BaSrRu2O6 [P-6], Ba migration by the vacancy mechanism, charge: 2, path: the easiest by ML-r2SCAN on a learned potential's paths => migration barrier 2.56 eV
silver copper platinum fluoride (AgCu$_{2}$PtF$_{8}$) [P$\bar{1}$, No. 2] by ML-HSE => estimated bandgap energy 0.09 eV